Estimates for ideal, clean interfaces

{"compound": "tetragonal WSi2 (110)/cubic Fe (111) interface", "method": "ML-estimated r2SCAN+rVV10", "work of separation [J/m²]": 4.21}
{"compound": "Fe (110)/HfSi (210) stack", "method": "ML-estimated r2SCAN+rVV10", "remark": "this method has passed no lab check, and failed one on pairs that react", "work of separation [J/m²]": 3.88}
{"compound": "oP10-CrB4 (001)/orthorhombic Cr3C2 (001) interface", "method": "ML-estimated r2SCAN+rVV10", "work of separation [J/m²]": 4.92}
{"compound": "P-62m TaN(10-10) on R-3 ZnTiO3(0001)", "method": "ML-estimated r2SCAN+rVV10", "remark": "this method failed a lab check: work of separation", "work of separation [J/m²]": 2.81}
{"compound": "hexagonal MgTe (10-10)/tetragonal Ba2HfS4 (101) interface", "method": "ML-estimated r2SCAN+rVV10", "work of separation [J/m²]": 0.58}
{"compound": "Fm-3m InTe(111) on I4/mmm MoSi2(001)", "method": "ML-estimated r2SCAN+rVV10", "work of separation [J/m²]": 1.11}
{"compound": "tetragonal Nb3Si2 (100)/fcc Cu (110) interface", "method": "ML-estimated r2SCAN+rVV10", "work of separation [J/m²]": 3.77}
{"compound": "hexagonal AuSn (0001)/cubic FeNi3 (111) interface", "method": "ML-estimated r2SCAN+rVV10", "work of separation [J/m²]": 2.76}
{"compound": "R-3m Sb(0001) on P63/mmc Ti2AlN(0001)", "method": "ML-estimated r2SCAN+rVV10", "work of separation [J/m²]": 2.48}
{"compound": "post-perovskite CaPtO3 (001)/cubic SrSe (100) interface", "method": "ML-estimated r2SCAN+rVV10", "work of separation [J/m²]": 1.03}
{"compound": "cubic SrTl (100)/orthorhombic In4Se3 (100) interface", "method": "ML-estimated r2SCAN+rVV10", "remark": "this method failed a lab check: work of separation", "work of separation [J/m²]": 1.89}
{"compound": "P6/mmm NbB2(10-11) on Fd-3m MgCu2(110)", "method": "ML-estimated r2SCAN+rVV10", "work of separation [J/m²]": 2.64}
{"compound": "fcc Pb (110)/cubic BeS (110) interface", "method": "ML-estimated r2SCAN+rVV10", "remark": "this method failed a lab check: work of separation", "work of separation [J/m²]": 0.41}
{"compound": "B2 HoMg (100)/pyrochlore La2Zr2O7 (110) interface", "method": "ML-estimated r2SCAN+rVV10", "remark": "this method failed a lab check: work of separation", "work of separation [J/m²]": 1.33}
{"compound": "hexagonal NbN (10-10)/tetragonal InGaAs2 (001) [zincblende (100)] interface", "method": "ML-estimated r2SCAN+rVV10", "remark": "this method failed a lab check: work of separation", "work of separation [J/m²]": 0.9}
{"compound": "hexagonal HfB2 (10-11)/rhombohedral PdCoO2 (01-12) interface", "method": "ML-estimated r2SCAN+rVV10", "work of separation [J/m²]": 2.81}
{"compound": "bcc Nb (100)/tetragonal LaCuOSe (102) interface", "method": "ML-estimated r2SCAN+rVV10", "remark": "this method failed a lab check: work of separation", "work of separation [J/m²]": 2.11}
{"compound": "I4/mmm NbGa3(112) on R-3m RbErS2(10-14)", "method": "ML-estimated r2SCAN+rVV10", "remark": "this method failed a lab check: work of separation", "work of separation [J/m²]": 0.82}
{"compound": "tetragonal Cu2HgSiTe4 (001)/tetragonal AgLaOS (102) interface", "method": "ML-estimated r2SCAN+rVV10", "work of separation [J/m²]": 0.61}
{"compound": "orthorhombic V2B3 (010)/fcc Al (110) interface", "method": "ML-estimated r2SCAN+rVV10", "work of separation [J/m²]": 3.86}
{"compound": "tetragonal FePt (100)/hexagonal ScB2 (0001) interface", "method": "ML-estimated r2SCAN+rVV10", "work of separation [J/m²]": 5.18}
{"compound": "fluorite-type NiSi2 (110)/L12 HfIr3 (110) interface", "method": "ML-estimated r2SCAN+rVV10", "work of separation [J/m²]": 5.03}
{"compound": "Fm-3m TmN(100) on R-3m RbDyO2(10-14)", "method": "ML-estimated r2SCAN+rVV10", "work of separation [J/m²]": 1.05}
{"compound": "Im-3m W(100) on P6/mmm TaB2(10-12)", "method": "ML-estimated r2SCAN+rVV10", "work of separation [J/m²]": 6.43}